Machine-learning estimates, not calculations

When orthorhombic ZrGeTe$_4$(010) deposited on cubic Ca$_3$SnO(110) is calculated with surrogate r2SCAN+rVV10, the work of separation is 0.93 J/m².
We ran surrogate r2SCAN+rVV10 on the V(110)–MnP-type PdSi(011) interface (remark: this method has passed no lab check, and failed one on pairs that react) and found that its work of separation is 3.91 J/m².
When monoclinic As$_2$S$_3$(010) deposited on orthorhombic ThSe$_2$(101) is calculated with surrogate r2SCAN+rVV10, the work of separation is 0.33 J/m².
When hexagonal Co(0001) deposited on scheelite-type CaZnF$_4$(001) is calculated with surrogate r2SCAN+rVV10 (remark: this method failed a lab check: work of separation), the work of separation is 0.59 J/m².
We ran surrogate r2SCAN+rVV10 on β-Mo$_2$N(001) deposited on hexagonal Hf(10$\bar{1}$0) and found that its work of separation is 4.23 J/m².
When CsCl-type HoHg(110) deposited on TiO$_2$(110) [P4$_2$/mnm] is calculated with surrogate r2SCAN+rVV10 (remark: this method failed a lab check: work of separation), the work of separation is 2.26 J/m².
When rhombohedral Sb(0001) deposited on β-ThCl$_4$(100) is calculated with surrogate r2SCAN+rVV10 (remark: this method failed a lab check: work of separation), the work of separation is 0.18 J/m².
When hexagonal Co(0001) deposited on cubic ZnS(110) is calculated with surrogate r2SCAN+rVV10 (remark: this method failed a lab check: work of separation), the work of separation is 1.56 J/m².
We ran surrogate r2SCAN+rVV10 on the Ir(001)–V-ended A15-type V$_3$Si(001) interface (remark: this method has passed no lab check, and failed one on pairs that react) and found that its work of separation is 5.9 J/m².
When P-6m2 WC(10-10) on Fd-3m LaNi2(100) is calculated with surrogate r2SCAN+rVV10, the work of separation is 3.9 J/m².
When tetragonal Ti$_4$O$_5$(100) deposited on orthorhombic Ni$_2$Ge(100) is calculated with surrogate r2SCAN+rVV10, the work of separation is 2.69 J/m².
When orthorhombic ScSi(001) deposited on B2 TbMg(100) is calculated with surrogate r2SCAN+rVV10, the work of separation is 2.31 J/m².
When B2 PrMg(110) deposited on c-BN(110) is calculated with surrogate r2SCAN+rVV10 (remark: this method failed a lab check: work of separation), the work of separation is 1.51 J/m².
When bcc Li(111) deposited on cubic InP(110) is calculated with surrogate r2SCAN+rVV10 (remark: this method failed a lab check: work of separation), the work of separation is 1.94 J/m².
We ran surrogate r2SCAN+rVV10 on I4/mmm WSi2(001) on P63/mmc Tc(10-10) and found that its work of separation is 4.75 J/m².
When cubic CoSi(111) deposited on tetragonal Ti$_2$N(210) is calculated with surrogate r2SCAN+rVV10, the work of separation is 4.37 J/m².